- KSbO2 (C2/c): ML-DFT-r2SCAN lower limit of lattice thermal conductivity 0.61 W/(m K)
- Ir6ZnGa (P4/mmm): ML-DFT-r2SCAN reflectance at 450 nm 66 %
- Sn₂RhS₃ (Immm): ML-r2SCAN+rVV10 T_vis of a 10 nm film 28 %
- Na₃Gd(CO₃)₃ (Ama2), at 300 K: ML-DFT-r2SCAN median relaxation time of heat-carrying phonons 2.7 ps
- CsKRb₂Ag₂As₂ (P2₁/c): ML-r2SCAN+rVV10 bandgap calculated with spin–orbit coupling (SOC) 1.3 eV
- MgCo₅ (F4̄3m): ML-DFT-r2SCAN √⟨v_F²⟩ 4.0 ×10⁵ m/s
- MnW3(PO4)6 (R3): ML-r2SCAN+U shifted to the HSE06 gap refractive index n (λ → ∞) 2.0
- ZnCoP4O12 (Cmcm): ML-r2SCAN+U and HSE06 ω_LO,max 1358 cm-1